Estimated by a model fitted to DFT

| formula | symmetry | system | method | remark | result |
|---|---|---|---|---|---|
| alpha-Al2O3 | R-3c | Sc on Al's site next to Se on O's site | ML-hybrid DFT (HSE06) | shallow levels aren't counted | ε(0/-2) − E_v 7.61 eV |
| alpha-quartz SiO₂ | #154 | substitutional C on the Si site adjacent to substitutional Se on the O site (CSi–SeO) | surrogate hybrid DFT (HSE06) | - | E_bind (Fermi energy at the conduction band edge, isolated defects minus complex) 2.1 eV |
| α-quartz GeO₂ | - | substitutional Mg on the Ge site adjacent to an interstitial C atom (Mg_Ge–Cᵢ) | ML-estimated hybrid DFT (HSE06) | shallow levels aren't counted | ε(+1/0) − E_v 2.13 eV |
| InGaZnO4 | P2/m | Sr on Ga's site next to W on Ga's site, an ordered alloy | surrogate hybrid DFT (HSE06) | - | E_bind (Sr_Ga⁻¹ + W_Ga⁺¹ -> (Sr_Ga-W_Ga)⁰, isolated defects minus complex) 0.37 eV |
| MgO | Fm-3m | C migration by the vacancy mechanism, rock-salt, on Mg's site, paired with a vacancy of Mg, charge 0 | ML-predicted DFT (r2SCAN) | - | migration barrier 3.12 eV |
| 2H-MoS2 | P63/mmc | Cl on S's site next to Na on Mo's site | ML-hybrid DFT (HSE06) | shallow levels aren't counted | ε(0/-1) − E_v 0.33 eV |
| HfSiO₄ | #141 | substitutional Zn on the Hf site adjacent to substitutional Zn on the Hf site (ZnHf–ZnHf) | ML-estimated hybrid DFT (HSE06) | - | E_bind (neutral defects, isolated defects minus complex) 0.94 eV |
| β-Ga₂O₃ | - | substitutional Br on the O site adjacent to substitutional Re on the Ga site (BrO–ReGa) | ML-hybrid DFT (HSE06) | - | E_bind (Br_O⁺¹ + Re_Ga⁺¹ -> (Br_O-Re_Ga)⁺², isolated defects minus complex) -0.53 eV |